| compound | symmetry | case | theory | E_mig [eV] |
|---|---|---|---|---|
| Ra3Sc2O5S | P4/mmm | Ra migration by the vacancy mechanism, charge: 2, path: the easiest | ML-r2SCAN on a learned potential's paths | 2.1 |
| CsHgF3 | Pm-3m | migration of the F interstitial, ion charge: -1, path: the easiest | ML-HSE06 on a learned potential's paths | 0.1 |
| Al8GeO14 | C2/c | Va(O) migration, ion charge: 2, path: the easiest | ML-r2SCAN on a learned potential's paths | 1.6 |
| ZnBeSiO4 | R-3 | O migration by the vacancy mechanism, charge: -2, path: the easiest | ML-HSE06 on a learned potential's paths | 1.1 |
| RbK5N6 | P21/m | migration of the N interstitial, path: the easiest | ML-HSE06 on a learned potential's paths | 0.8 |
| TiV2Tc2 | P4/mmm | migration of the Tc interstitial, path: the easiest | ML-r2SCAN on a learned potential's paths | 0.6 |
| Ba2V2TeO10 | Pbca | migration of the Ba interstitial, ion charge: 2, path: the easiest | ML-r2SCAN on a learned potential's paths | 0.9 |
| AgPdSe2 | R3m | Va(Se) migration, path: the easiest | ML-r2SCAN on a learned potential's paths | 0.6 |
| wurtz-stannite AgCd2GaS4 | - | Va(Ag) migration, ion charge: 1, path: the easiest | ML-HSE06 on a learned potential's paths | 1.2 |
| Sb3Co20B6 | Fm-3m | Va(Co) migration, path: the easiest | ML-r2SCAN on a learned potential's paths | 1.8 |
| LiAcUO5 | C2/c | migration of the Li interstitial, ion charge: 2, path: the easiest | ML-r2SCAN on a learned potential's paths | 0.4 |
| CdGa4P4Se | R3m | migration of the Cd interstitial, ion charge: 2, path: the easiest | ML-HSE06 on a learned potential's paths | 0.3 |
| CsY5Te8 | C2/m | Cs migration by the vacancy mechanism, charge: 2, path: the easiest | ML-r2SCAN+rVV10 on a learned potential's paths | 1.1 |
| Rb2Li4BiSb | Pmm2 | Va(Bi) migration, path: the easiest | ML-HSE06 on a learned potential's paths | 1.4 |
| ordered GaSb0.125As0.875 | F-43m | Va(Ga) migration, ion charge: 3, path: the easiest | ML-r2SCAN on a learned potential's paths | 2.0 |
| Sr4HfTi3O12 | I4mm | Va(Sr) migration, ion charge: 2, path: the easiest | ML-HSE06 on a learned potential's paths | 3.7 |